Estimated by a model fitted to DFT

Compound	Symmetry	Case	Theory	Remark	Result
wurtzite GaN	P63mc	nearest-neighbour configuration of the K-on-Ga substitution and the Be_i defect	estimated HSE06	shallow levels aren't counted	transition level for +1/0 relative to the VBM 0.65 eV
α-Al2O3	-	nearest-neighbor pair of a Fe interstitial and Li substituting for Al	surrogate HSE06	shallow levels aren't counted	(+1/0) level measured from the valence band maximum 2.45 eV
tetragonal SrTiO3	-	interstitial Mn atom and a single Y atom replacing Ti side by side	estimated HSE06	-	energy released by the reaction Y_Ti(-1) + Mn_i(+4) → Y_Ti–Mn_i(+3) 0.23 eV
C	Fd-3m	S_C-Ni_i pair	ML-predicted HSE06	-	neutral binding energy 2.37 eV
ZB GaAs	-	substitutional zinc on the gallium sublattice beside strontium in place of one gallium atom	ML-estimated HSE06	shallow levels aren't counted	position of the 0/-1 level above the VBM 0.27 eV
TaC	-	Ga_Ta–V_Ta complex, rock-salt	ML-estimated r2SCAN	-	energy barrier for diffusion (excluding formation) 4.73 eV
GaP	F-43m	Pt migration by the interstitial mechanism, zinc-blende, charge +2	estimated r2SCAN	-	long-range migration barrier 1.04 eV
MgO	Fm-3m	Be atom occupying a Mg site next to F at an O site	ML-predicted HSE06	-	binding energy (positive if they attract) (between neutral defects) 1.33 eV
orthorhombic Si₂N₂O	Cmc2₁, no. 36	migration of the vanadium interstitial, q=0	estimated r²SCAN	-	migration barrier 0.7 eV
rhombohedral LaAlO3	R-3c	Lu_Al substitution next to a Ta_La substitution	estimated HSE06	-	complex binding energy, Lu_Al(0) + Ta_La(-1) → Lu_Al–Ta_La(-1) 0.46 eV
silicon	-	Mg on the Si site paired with a vacancy on the Si site	ML-HSE06	shallow levels aren't counted	transition level above valence band (0/-1) 0.68 eV
β-Si3N4	-	Be on the Si sublattice directly beside the Zn_Si substitutional defect	estimated HSE06	-	fixed-charge binding energy for Be_Si(-1) + Zn_Si(-1) → Be_Si–Zn_Si(-2) 0.12 eV
4H-SiC	P63mc	Al occupying one C site in the first coordination shell of the Cl_C substitutional defect	ML-predicted HSE06	shallow levels aren't counted	transition level for +1/0 relative to the VBM 2.5 eV
bulk hexagonal BN	-	Be_i defect and the Br_N substitutional defect side by side	surrogate HSE06	-	pair binding energy for a Fermi level at the valence band's top -2.83 eV
beta-Ga2O3	C2/m	Ca_Ga-Re_Ga pair	ML-predicted HSE06	-	equilibrium binding energy at the host's own trapped hole's level 0.7 eV
ZnSe	-	+1 state of P_Se with a neighbouring V_Se, zinc-blende	ML-predicted r2SCAN	-	hopping barrier for long-range diffusion 1.64 eV